Crystal, Symmetry, Method, Result
intermetallic Zr2IrIn, P4/mmm, ML-r²SCAN, reflectance at 633 nm 52.9 %
SrPdF6, R-3m, ML-r²SCAN, electron effective mass along [001] 2.23 m_e
CMnAs, P-62m, ML-r²SCAN, C_abs/V of a small sphere in water (400–700 nm) 11.8 μm²/μm³
SrHgSnS4, Ama2, ML-r²SCAN, phonon free energy F_ph(100 K) 25.1 meV per atom